Approximate values from a learned model for materials that may not exist (not first-principles results)

compound & space group & functional & interband ε2 (5 eV) \\
\hline
Hf$_{4}$SnSiC$_{2}$ & P$\bar{6}$m2, No. 187 & ML-r2SCAN & 9.0 \\
MnAlZn & I4mm, No. 107 & ML-r2SCAN & 8.41 \\
TiNb$_{3}$Ir$_{4}$ & P4/mmm, No. 123 & ML-r2SCAN & 14.9 \\
Mg$_{2}$Pd$_{3}$Au$_{2}$ & Pmmn, No. 59 & ML-r2SCAN & 4.89 \\
Ca2Rh4CuSn3 & P-4m2 & ML-r2SCAN & 4.73 \\
TiNb$_{2}$Rh$_{9}$ & F$\bar{4}$3c, No. 219 & ML-r2SCAN & 8.5 \\
Hf2MnCo2 & Immm & ML-r2SCAN & 8.7 \\
Sr$_{20}$Ag$_{4}$Ir$_{7}$Pt & I4/mcm, No. 140 & ML-r2SCAN & 3.08 \\
Zr2IrC & P63/mmc & ML-r2SCAN & 11.1 \\
Sc$_{4}$Zn$_{3}$Cr & R$\bar{3}$m, No. 166 & ML-r2SCAN & 7.20 \\
Mg$_{2}$Al$_{11}$Ga$_{11}$ & P4/mmm, No. 123 & ML-r2SCAN & 1.26 \\
Cu2Te2Pd3Au & Cmcm & ML-r2SCAN & 6.39 \\
KZnGa & Imm2, No. 44 & ML-r2SCAN & 2.92 \\
Cr$_{2}$Rh$_{5}$Ir & Amm2, No. 38 & ML-r2SCAN & 7.42 \\
CaYRhGa & Amm2, No. 38 & ML-r2SCAN & 4.54 \\
Pd$_{2}$Ag$_{9}$Au & P$\bar{1}$, No. 2 & ML-r2SCAN & 4.14 \\